Rough figures, taken from calculations and perturbed at random

approximate HSE06 run on rutile GeO2, Al on Ge's site next to N on O's site finished: binding energy at E_F = mid-gap = -0.02 eV
approximate r2SCAN run on SrTiO3 (I4/mcm), mobile interstitial Hf in the +3 charge state, tetragonal, unpaired electrons: 1 finished: migration energy (in all three dimensions) = 2.6 eV
approximate HSE06 run on monoclinic ZrO2 (P21/c), nearest-neighbour configuration of the Nb_Zr substitutional defect and the Mg-on-Zr substitution finished: binding energy (positive if they attract) (between neutral defects) = 2.06 eV
approximate HSE06 run on La2O3 (P-3m1), Sn_int in charge state 0, hexagonal finished: rate-limiting migration barrier (within the (0 0 1) plane) = 0.45 eV
approximate HSE06 run on hexagonal BN, N substituting for B paired with an interstitial H atom at nearest-neighbour distance (remark: the host may rearrange around N_B(-1)) finished: stabilization energy of the pair in N_B(-1) + H_i(-1) → N_B–H_i(-2) = 1.96 eV
approximate HSE06 run on beta-Ga2O3, Hf on the Ga site beside a Be atom occupying a Ga site finished: defect-pair binding energy for Be_Ga(0) + Hf_Ga(+1) → Be_Ga–Hf_Ga(+1) = -0.22 eV
approximate r2SCAN run on HfO2 (Pca21), Mg migration by the vacancy mechanism, polar orthorhombic, on Hf's site, paired with a vacancy of Hf, charge -6 (remark: The guest and the vacancy have formal charges of one sign, so they may repel, and be kept together only by the definition) finished: migration barrier (along [0 0 1]) = 2.89 eV
approximate HSE06 run on orthorhombic Si2N2O, P_Si-H_i pair finished: complex binding energy for total charge 0 = 1.71 eV
approximate HSE06 run on anatase TiO2, N on O's site next to Y on Ti's site (remark: N_O–Y_Ti(+6) may not be converged; the host may rearrange around N_O–Y_Ti(+6); the host may rearrange around N_O(+7); N_O(+7) may not be converged) finished: binding energy associated with N_O(+7) + Y_Ti(-1) → N_O–Y_Ti(+6) = -0.21 eV
approximate HSE06 run on cuprite Cu2O, nearest-neighbour configuration of substitutional Zn on the Cu site and interstitial H finished: +1/0 thermodynamic level below the CBM = 1.51 eV
approximate HSE06 run on wurtzite GaN, first-neighbour pair formed by a vacancy left by a missing Ga atom and a single Sc atom replacing Ga (remark: Sc_Ga–v_Ga can rearrange into a lower defect) finished: fixed-charge binding energy (q = -3) = 0.37 eV
approximate HSE06 run on rhombohedral LaAlO3, empty Al lattice site next to F at a site normally held by O (remark: the host may rearrange around F_O–v_Al(+1)) finished: +1/-2 level, VBM-referenced = 1.31 eV
approximate HSE06 run on wurtzite AlN, Ca substituting for Al as a nearest neighbour of a vacant N site finished: binding energy (Fermi level at mid-gap) = 1.33 eV
approximate HSE06 run on HfZrO4 (Pc), N on O's site next to a vacancy of O, an ordered alloy (remark: a level of N_O–v_O may be missing) finished: CBM-referenced depth of ε(+3/+1) = 3.57 eV
approximate HSE06 run on zinc-blende GaAs, nearest-neighbor pair of O replacing an As atom and B substituting for Ga (remark: B_Ga–O_As(-3) has rearranged away from the named sites) finished: transition level above valence band (-1/-3) = 1.29 eV
approximate HSE06 run on fluorite CaF2, V_F-V_F pair finished: binding energy (positive if they attract) (v_F(0) + v_F(+1) → v_F–v_F(+1)) = 0.72 eV